Machine-learning estimates, not calculations

compound	theory	remark	work of separation (WoS) [J/m^2]
P3121 GeO2(10-10) on F-43m GaP(110)	ML-predicted r2SCAN+rVV10	-	1.36
trigonal SnS<sub>2</sub>(0001) on a tetragonal CuAlS<sub>2</sub>(101) substrate	ML-predicted r2SCAN+rVV10	-	0.26
full-Heusler Co<sub>2</sub>MnAl(110) on a tetragonal V<sub>3</sub>B<sub>2</sub>(201) substrate	ML-predicted r2SCAN+rVV10	-	5.16
Pm-3m LuPd(110) on C2/c Nb2O5(100)	ML-predicted r2SCAN+rVV10	this method failed a lab check: work of separation	2.27